* CuScMo₂O₈ (No. 15): ML-r2SCAN shifted to the HSE06 gap Δn(589 nm) 1.05